These calculated values have been blurred a little, so none is exact

approximate r²SCAN predicts that interstitial Sn (Sn_i) diffusion in aluminum arsenide (doubly positive) has an Em (3D) of 0.71 eV.
approximate r²SCAN gives V_Ga-mediated Mg_Ga diffusion in gallium(III) nitride (net charge -4) (remark: The guest and the vacancy have formal charges of one sign, so they may repel, and be kept together only by the definition) a migration barrier within the (0 0 1) plane of 1.66 eV.
approximate r²SCAN predicts that vanadium migration by the interstitial mechanism in TiO2 in P42/mnm (rutile, charge +5) (remark: In r2SCAN a form with the displaced host atom further from the guest, or the host further rearranged, lies up to 0.3 eV below the lowest compact form) has a [0 0 1] migration barrier of 0.34 eV.
approximate r²SCAN gives V_Ti-mediated Sn_Ti diffusion in C54 titanium disilicide a [1 0 1] migration barrier of 4.1 eV.
approximate r²SCAN gives Ge migration by the interstitial mechanism in LaAlO3 in R-3c (rhombohedral, charge +4) a [1 2 -1] migration barrier of 1.19 eV.
approximate r²SCAN gives interstitial H (H_i) diffusion in magnesia (singly negative) an Em (3D) of 1.15 eV.
approximate r²SCAN gives vacancy-mediated vanadium diffusion on the Ti sublattice in titanium mononitride an Em (3D) of 3.8 eV.
approximate r²SCAN predicts that V_O-mediated S_O diffusion in monoclinic hafnia (doubly positive) has a migration barrier within the (1 0 0) plane of 2.3 eV.
approximate r²SCAN predicts that interstitial C (C_i) diffusion in corundum aluminum oxide (net charge +4) (remark: r2SCAN's barrier changed by +0.65 eV from the smaller supercell to the larger, so it may not be converged in the cell's size) has an Em (3D) of 3.47 eV.
approximate HSE06 predicts that interstitial B (B_i) diffusion in bulk 2H-tungsten diselenide (singly positive) has a migration barrier within the (0 0 1) plane of 1.18 eV.
approximate HSE06 gives interstitial P (P_i) diffusion in cadmium telluride (singly positive) (remark: At the highest saddle the closed shell isn't the lowest electronic state) an Em (3D) of 0.68 eV.
approximate HSE06 predicts that interstitial Ti (Ti_i) diffusion in zinc(II) oxide (net charge +4) (remark: In r2SCAN a form with the displaced host atom further from the guest, or the host further rearranged, lies up to 0.5 eV below the lowest compact form) has a migration barrier within the (0 0 1) plane of 1.16 eV.
approximate r²SCAN gives Mn migration by the interstitial mechanism in SiC in F-43m (3C, charge +1) (remark: At the highest saddle the closed shell isn't the lowest electronic state; If the spin changes on the way, to 4 unpaired electrons, the barrier in r2SCAN could be as low as 2.45 eV; If the spin changes on the way, to 4 unpaired electrons, the barrier in HSE06 could be as low as 2.24 eV; If the spin changes on the way, to 2 unpaired electrons, the barrier in r2SCAN in the smaller cell could be as low as 3.25 eV) an Em (3D) of 3.76 eV.
approximate r²SCAN predicts that V_N-mediated P_N diffusion in β-silicon nitride (singly positive) (remark: At the highest saddle the closed shell isn't the lowest electronic state) has a [0 0 1] migration barrier of 4.73 eV.
approximate r²SCAN predicts that interstitial As (As_i) diffusion in silicon (singly negative) has an Em (3D) of 0.46 eV.
approximate r²SCAN gives Ga migration by the interstitial mechanism in Y2O3 in Ia-3 (bixbyite, charge +3) an Em (3D) of 1.71 eV.